Q: What does ML-r²SCAN+rVV10 with HSE06 band edges give for orthorhombic perovskite-type LaGaO3(100) covered by Cr(110)?
A: The Ec − EF at the interface is 1.34 eV.

Task: estimate the ML-DFT-r2SCAN result for orthorhombic CeFe2BeB5 (Imm2, No. 44).
Answer: resistivity ρ at 300 K 42.5 micro-ohm cm

Q: What does ML-r²SCAN+rVV10 give for rutile-type SnO2(110) covered by Ru(0001) (remark: this method failed a lab check)?
A: The W_sep is 2.02 J/m^2.

Q: What does ML-r²SCAN+rVV10 give for a-Al2O3-Ta2O5-HfO2-SiO2 (molar ratio 47.1:21:20.2:11.8) (remark: a learned potential made the glass)?
A: The formation energy E_f is -3.20 eV/atom.

Q: What does an ML model of a dielectric-dependent hybrid with spin–orbit coupling give for Sr0.5Pb0.5HfO3/KTaO3 on PbHf0.25Sn0.75O3(001) (remark: this method failed a lab check)?
A: The band offset CBM(KTaO3) − CBM(Sr0.5Pb0.5HfO3) is -1.52 eV.

Q: What does ML-DFT-r2SCAN give for hexagonal ScZrB4 (P6/mmm, No. 191)?
A: The shear modulus G is 226 GPa.

Q: What does ML-r²SCAN+rVV10 give for hexagonal Eu4OF6 (P6_3mc, No. 186) (remark: without LO-TO splitting)?
A: The top zone-centre optical mode is 443 1/cm.

Task: estimate the ML-HSE06 with spin–orbit coupling result for the Al0.125Ga0.875As0.8125P0.1875/GaAs interface on a (001) Al0.9375Ga0.0625As substrate (remark: this method failed a lab check).
Answer: band offset VBM(Al0.125Ga0.875As0.8125P0.1875) − VBM(GaAs) -0.12 eV

Q: What does ML-r²SCAN with HSE06 band edges give for ZrRu on InP(001) (remark: this method failed a lab check)?
A: The Ec − EF at the interface is 0.26 eV.

Task: estimate the ML-DFT-r2SCAN result for CaLa on amorphous SiO2 (remark: a learned potential made the glass).
Answer: work of adhesion Wad for rigid separation 3.14 J/m^2

Q: What does ML-r²SCAN+rVV10 with HSE06 band edges give for 1L-α-In2Se3 (tetrahedral In down)/PdTe2 (remark: this method failed a lab check)?
A: The Ec − EF at the interface is 0.70 eV.

Task: estimate the ML-DFT-r2SCAN result for cubic K4HgGa12Bi6P4 (I-43m, No. 217) (temperature: 300).
Answer: κL (avg., isotopically pure, 300 K, r2SCAN-BTE) 1.84 W/(m K)